Learned estimates of DFT results (not simulated directly).

Formula & Theory & Remark & Mass density ρ$_{m}$ [g/cm³] \\
\hline
amorphous 86GeO$_{2}$-12SiO$_{2}$-2ZnO (mol%) & ML-r2SCAN+rVV10 & a learned potential made the glass & 3.47 \\
amorphous 45.5ZrO$_{2}$-19.8Al$_{2}$O$_{3}$-18SiO$_{2}$-16.8TiO$_{2}$ (mol%) & ML-r2SCAN+rVV10 & a learned potential made the glass & 4.08 \\
amorphous Fe72Ca28 oxide & ML-r2SCAN+rVV10 & a learned potential made the glass & 4.45 \\
amorphous Co$_{57}$Fe$_{34}$Nb$_{9}$ & ML-DFT-r2SCAN & a learned potential made the glass & 8.48 \\
amorphous B$_{80}$Nb$_{12}$Ge$_{8}$ & ML-DFT-r2SCAN & a learned potential made the glass & 5.48 \\
amorphous 90.8SiO$_{2}$-7.1MgO-2Al$_{2}$O$_{3}$ (mol%) & ML-r2SCAN+rVV10 & a learned potential made the glass & 2.28 \\
amorphous Bi$_{37}$As$_{43}$Se$_{20}$ & ML-r2SCAN+rVV10 & a learned potential made the glass & 6.50 \\
amorphous 49HfO$_{2}$-42SiO$_{2}$-9MgO (mol%) & ML-r2SCAN+rVV10 & a learned potential made the glass & 5.88 \\